These calculated values have been blurred a little, so none is exact

{"formula": "HfZrO4", "sg": "Pc", "case": "La on Hf's site next to La on Zr's site, an ordered alloy", "xc": "approximate HSE06", "binding energy (positive if they attract) (La_Hf(-1) + La_Zr(-1) → La_Hf–La_Zr(-2)) [eV]": -0.18}
{"formula": "monoclinic Ga2O3", "case": "O self-interstitial paired with F at the O position", "xc": "approximate HSE06", "remark": "F_O–O_i(-1) has rearranged away from the named sites", "binding energy (positive if they attract) (F_O(+1) + O_i(-2) → F_O–O_i(-1)) [eV]": 3.19}
{"formula": "Si", "sg": "Fd-3m", "case": "O migration by the vacancy mechanism, diamond-cubic, on Si's site, paired with a vacancy of Si, charge -1, unpaired electrons: 1", "xc": "approximate r2SCAN", "remark": "The program warned of excitonic_instability at the lowest form or on the highest hop, so an electronic state may not be the lowest; In HSE06 the form with 3 unpaired electrons is 0.09 eV lower, and its own barrier is 2.28 eV", "migration barrier (in all three dimensions) [eV]": 1.94}
{"formula": "monoclinic HfO2", "sg": "P21/c", "case": "N on O's site next to Sc on Hf's site", "xc": "approximate HSE06", "binding energy (positive if they attract) (N_O(-1) + Sc_Hf(-1) → N_O–Sc_Hf(-2)) [eV]": -0.33}
{"formula": "diamond-cubic C", "case": "migration of the In(C)–Vac(C) pair, q=+1", "xc": "approximate r2SCAN", "remark": "At the highest saddle the closed shell isn't the lowest electronic state", "migration barrier (in all three dimensions) [eV]": 11.03}
{"formula": "3C-SiC", "sg": "F-43m", "case": "vacancy of C next to a vacancy of C", "xc": "approximate HSE06", "transition level above valence band (+3/+2) [eV]": 0.81}